The following values are all machine-learning estimates of the named functional's results, rather than calculations or measurements. Some random noise has been added.

According to ML-r2SCAN, the best-site segregation energy (interface minus semiconductor interior) for the Se-on-Si substitution at the boundary between SiGe(001) and a film of Na (remark: an idealized interface) equals about -1.25 eV.
For the segregation energy (energy change on moving the dopant from inside the semiconductor to its most stable interface site) of substitutional B at the interface of Ge(001) with an overlayer of YPb3 (remark: an idealized interface), ML-r2SCAN yields about -0.7 eV.
The ML-r2SCAN value of the interfacial dopant segregation energy for a single Pd interstitial sitting between the CoSi (FeSi type) film and the Si(110) surface (remark: an idealized interface) is about -1.47 eV.
As for the Ir2Si/Si(111) heterointerface hosting the Ta interstitial (remark: an idealized interface), the bulk-to-interface segregation energy with ML-r2SCAN comes out at -2.8 eV.
Question: For F at an interstitial site at an interface site in the CuTe (relaxed from COD 1526237)/Si(001) stack (remark: an idealized interface), what is the segregation energy (dopant energy at the best interface site minus that inside the semiconductor) in ML-r2SCAN? Answer: -1.47 eV.
ML-r2SCAN | an extra Co atom between lattice sites at the buried interface of Sr (fcc)-covered Si(001) (remark: an idealized interface) | segregation energy (final minus initial energy as the dopant leaves the semiconductor interior for the best interface site) | about -1.3 eV
This section concerns Ca (fcc) on SiGe(110) with one vanadium atom in an interstitial position at the interface (remark: an idealized interface), whose segregation energy in ML-r2SCAN is about -0.4 eV.
What does ML-r2SCAN give for the best-site segregation energy (interface minus semiconductor interior) of the Ta2Si/SiGe(001) interface with an interstitial Ru atom (remark: an idealized interface)? -2.4 eV.
For Bi on a host lattice site at the interface that SiGe(001) forms with ZrSi2 (remark: an idealized interface), we find the ML-r2SCAN dopant segregation energy (positive if the dopant prefers the semiconductor interior to every interface site) to be about -1.25 eV.
Going by ML-r2SCAN, the bulk-to-interface transfer energy (dopant energy at the best interface site minus that in the semiconductor) for the Ge-on-Si substitution where MgGa2 meets Si(111) (remark: an idealized interface) should be 0.0 eV.
The ML-r2SCAN data give the segregation energy (final minus initial energy as the dopant leaves the semiconductor interior for the best interface site) for Te at a site normally held by Si at the boundary between Si(001) and a film of Sb (remark: an idealized interface) as about -1.2 eV.
Note on one Ta atom in an interstitial position sitting between the BaGe6 (relaxed from COD 4341768) film and the Si(001) surface (remark: an idealized interface): bulk-to-interface transfer energy (dopant energy at the best interface site minus that in the semiconductor) with ML-r2SCAN is -1.2 eV.
Within the ML-r2SCAN approximation, the segregation energy per dopant atom for the Pt interstitial sitting between the Zr2Si film and the Si(111) surface (remark: an idealized interface) takes the value -1.75 eV.
If ML-r2SCAN is used for substitutional As at the buried interface of TiCu2Al-covered Si(110) (remark: an idealized interface), the resulting interfacial segregation energy is -0.7 eV.
